AgGeBiS4 (space group Pna21), interstitial Ag, in the growth that favours it most by ML-r²SCAN with HSE06 band edges (remark: further charges may be stable) -> defect formation energy at the valence band maximum (q = +1) -0.7 eV
RbSb2 (space group C2/m), In on Sb's site, in the growth that favours it most by ML-r²SCAN+rVV10 with HSE06 band edges (remark: further charges may be stable) -> defect formation energy at the valence band maximum (q = +1) 0.9 eV
ordered Hg₀.₂₅Zn₀.₇₅S (space group #215), fluorine atom occupying a sulfur lattice site (F_S), in the growth that favours it most by ML-r²SCAN with HSE06 band edges (remark: further charges may be stable) -> defect formation energy at the valence band maximum (q = +1) -0.2 eV
ordered Sc₂Te₀.₅S₂.₅ (space group #12), chlorine atom occupying a tellurium lattice site (Cl_Te), in the growth that favours it most by ML-r²SCAN with HSE06 band edges (remark: further charges may be stable) -> defect formation energy at the valence band maximum (q = +1) -0.8 eV
CaFe₂O₄ (space group #33), promethium atom occupying a calcium lattice site (Pm_Ca), in the growth that favours it most by ML-r²SCAN with HSE06 band edges (remark: further charges may be stable) -> defect formation energy at the valence band maximum (q = +1) -2.6 eV
Cs₂Se₃ (space group #36), selenium-site vacancy (V_Se), in the growth that favours it most by ML-r²SCAN+rVV10 with HSE06 band edges (remark: further charges may be stable) -> defect formation energy at the valence band maximum (q = +1) 0.3 eV
CdSiP₂ (space group #122), boron atom occupying a silicon lattice site (B_Si), in the growth that favours it most by ML-r²SCAN with HSE06 band edges (remark: further charges may be stable) -> defect formation energy at the valence band maximum (q = +1) 2.1 eV
Mg₂Al₄Si₅O₁₈ (space group #66), fluorine atom occupying an oxygen lattice site (F_O), in the growth that favours it most by ML-r²SCAN with HSE06 band edges (remark: further charges may be stable) -> defect formation energy at the valence band maximum (q = +1) -2.6 eV